Values estimated by a neural network for possibly hypothetical materials (not calculations):

We ran ML-HSE06+SOC on InPSb (Sb fraction 0.5625)/GaSb, pseudomorphic on In₀.₁₂₅Al₀.₈₇₅Sb(001) and found that its estimated band gap of GaSb is 0.39 eV.

We ran ML-HSE06+SOC on GaSb/In0.0625Al0.8125Ga0.125Sb on GaSb(001) and found that its estimated band gap of In₀.₀₆₂₅Al₀.₈₁₂₅Ga₀.₁₂₅Sb is 1.3 eV.

We ran ML-HSE06+SOC on In0.625Ga0.375As/In0.8125Al0.1875As0.125P0.875 on In0.1875Ga0.8125As(110) and found that its estimated band gap of In₀.₈₁₂₅Al₀.₁₈₇₅As₀.₁₂₅P₀.₈₇₅ is 1.7 eV.

We ran ML-HSE06+SOC on In₀.₁₈₇₅Al₀.₃₁₂₅Ga₀.₅P/InGaAs (In fraction 0.75), pseudomorphic on GaSb(001) and found that its estimated band gap of In₀.₇₅Ga₀.₂₅As is 0.27 eV.

When In₀.₃₇₅Ga₀.₆₂₅As₀.₈₁₂₅Sb₀.₁₈₇₅/In₀.₄₃₇₅Al₀.₅₆₂₅As₀.₈₁₂₅Sb₀.₁₈₇₅, pseudomorphic on GaSb(001) is calculated with ML-HSE06+SOC, the estimated band gap of In₀.₄₃₇₅Al₀.₅₆₂₅As₀.₈₁₂₅Sb₀.₁₈₇₅ is 1.0 eV.

We ran ML-HSE06+SOC on GaSb/GaAs on GaAs(001) and found that its estimated band gap of GaAs is 1.3 eV.

When Al₀.₀₆₂₅Ga₀.₉₃₇₅As₀.₉₃₇₅Sb₀.₀₆₂₅/In₀.₄₃₇₅Al₀.₄₃₇₅Ga₀.₁₂₅As₀.₈₁₂₅Sb₀.₁₈₇₅, pseudomorphic on InP(001) is calculated with ML-HSE06+SOC, the estimated band gap of In₀.₄₃₇₅Al₀.₄₃₇₅Ga₀.₁₂₅As₀.₈₁₂₅Sb₀.₁₈₇₅ is 1.1 eV.

We ran ML-HSE06+SOC on GaAsP (P fraction 0.5625)/Al₀.₂₅Ga₀.₇₅As₀.₈₇₅P₀.₁₂₅, pseudomorphic on In₀.₁₂₅Ga₀.₈₇₅P(001) and found that its estimated band gap of Al₀.₂₅Ga₀.₇₅As₀.₈₇₅P₀.₁₂₅ is 1.7 eV.

We ran ML-HSE06+SOC on AlGaSb (Al fraction 0.875)/AlGaSb (Al fraction 0.9375), pseudomorphic on InAs(001) and found that its estimated band gap of Al₀.₉₃₇₅Ga₀.₀₆₂₅Sb is 1.4 eV.

When GaSb/GaAsP (P fraction 0.6875), pseudomorphic on InP(001) is calculated with ML-HSE06+SOC, the estimated band gap of GaAs₀.₃₁₂₅P₀.₆₈₇₅ is 0.8 eV.

When InGaAs (In fraction 0.25)/InAsP (P fraction 0.8125), pseudomorphic on GaAs(001) is calculated with ML-HSE06+SOC, the estimated band gap of InAs₀.₁₈₇₅P₀.₈₁₂₅ is 1.2 eV.

We ran ML-HSE06+SOC on In0.625Ga0.375P/Al0.3125Ga0.6875As0.9375Sb0.0625 on InP(110) and found that its estimated band gap of Al₀.₃₁₂₅Ga₀.₆₈₇₅As₀.₉₃₇₅Sb₀.₀₆₂₅ is 0.9 eV.

We ran ML-HSE06+SOC on AlPSb (Sb fraction 0.75)/In₀.₈₇₅Ga₀.₁₂₅As₀.₁₈₇₅P₀.₈₁₂₅, pseudomorphic on InP(001) and found that its estimated band gap of In₀.₈₇₅Ga₀.₁₂₅As₀.₁₈₇₅P₀.₈₁₂₅ is 1.2 eV.

We ran ML-HSE06+SOC on In0.5625Ga0.4375As0.125P0.875/In0.3125Al0.6875As0.1875P0.8125 on GaAs(001) and found that its estimated band gap of In₀.₃₁₂₅Al₀.₆₈₇₅As₀.₁₈₇₅P₀.₈₁₂₅ is 2.1 eV.

We ran ML-HSE06+SOC on InAlP (In fraction 0.1875)/InAlAs (In fraction 0.0625), pseudomorphic on GaAs(001) and found that its estimated band gap of In₀.₀₆₂₅Al₀.₉₃₇₅As is 1.9 eV.

When InAsP (P fraction 0.4375)/Cd₀.₂₅Mg₀.₇₅S₀.₆₂₅Se₀.₃₇₅, pseudomorphic on InP(001) is calculated with ML-HSE06+SOC, the estimated band gap of Cd₀.₂₅Mg₀.₇₅S₀.₆₂₅Se₀.₃₇₅ is 3.2 eV.